Surrogate-model predictions

## P63/mmc Dy(10-11) on Pnma Ni2Ge(100)
surrogate r2SCAN+rVV10 results
ideal work of separation: 3.26 J m-2

## CuAu3 (100) on NdPt2 (111)
surrogate r2SCAN+rVV10 results
ideal work of separation: 3.08 J m-2

## I-42d MgGeP2(110) on Fm-3m NaF(100)
surrogate r2SCAN+rVV10 results
ideal work of separation: 0.4 J m-2

## Pt (110) on CoGa (110)
surrogate r2SCAN+rVV10 results
ideal work of separation: 4.17 J m-2

## MoP (10-10) on ZrTe (11-20)
surrogate r2SCAN+rVV10 results
ideal work of separation: 2 J m-2

## F-43m GaAs(111)B on R-3m RbHoS2(0001)
surrogate r2SCAN+rVV10 results
ideal work of separation: 0.57 J m-2

## Ti2O (10-10) on hexagonal ZnS (0001)A [4H polytype]
surrogate r2SCAN+rVV10 results
remark: this method failed a lab check: work of separation
ideal work of separation: 2.69 J m-2

## Cu (100) on NiS (10-11)
surrogate r2SCAN+rVV10 results
ideal work of separation: 2.12 J m-2

## Ba4As2O (001) on CsAuCl3 (001)
surrogate r2SCAN+rVV10 results
ideal work of separation: 0.64 J m-2

## CuAl2 (101) on NiB (111)
surrogate r2SCAN+rVV10 results
ideal work of separation: 2.8 J m-2

## NbGe2 (10-10) on GeAsSe (001)
surrogate r2SCAN+rVV10 results
remark: this method failed a lab check: work of separation
ideal work of separation: 1.17 J m-2

## Ni (001) deposited on Ti-terminated Ti2SC (0001)
surrogate r2SCAN+rVV10 results
remark: this method has passed no lab check, and failed one on pairs that react
ideal work of separation: 5.14 J m-2